Estimated by a model fitted to DFT

Si, indium–palladium defect pair (In$_{\mathrm{Si}}$–Pd$_{\mathrm{Si}}$) / ML-estimated hybrid DFT (HSE06) / binding energy E$_{b}$ for E$_{F}$ at midgap (positive means attraction): 0.78 eV
4H-SiC, vanadium at the silicon position neighboring zinc at the silicon position / estimated hybrid DFT (HSE06) / binding energy E$_{b}$ for E$_{F}$ at the VBM (positive means attraction): 0.29 eV
monoclinic ZrO2 in P21/c, Hf on Zr's site next to W on Zr's site / ML-estimated hybrid DFT (HSE06) / binding energy E$_{b}$ for (Hf$_{\mathrm{Zr}}$-W$_{\mathrm{Zr}}$)[2+] formed from Hf$_{\mathrm{Zr}}$[0] + W$_{\mathrm{Zr}}$[2+] (positive means attraction): 0.05 eV
α-Al$_{2}$O$_{3}$, calcium–chlorine defect pair (Ca$_{\mathrm{Al}}$–Cl$_{\mathrm{i}}$) / surrogate hybrid DFT (HSE06) / binding energy E$_{b}$ for E$_{F}$ at midgap (positive means attraction): 0.61 eV
monoclinic HfO$_{2}$ in P2$_{1}$/c, no. 14, molybdenum–sodium defect pair (Mo$_{\mathrm{Hf}}$–Na$_{\mathrm{i}}$) / ML-estimated hybrid DFT (HSE06) / binding energy E$_{b}$ for neutral pair from neutral constituents (positive means attraction): 1.47 eV
wurtzite GaN in P63mc, Si on Ga's site next to interstitial C / estimated hybrid DFT (HSE06) / binding energy E$_{b}$ for (Si$_{\mathrm{Ga}}$-C$_{\mathrm{i}}$)[3+] formed from Si$_{\mathrm{Ga}}$[+] + C$_{\mathrm{i}}$[2+] (positive means attraction): -0.93 eV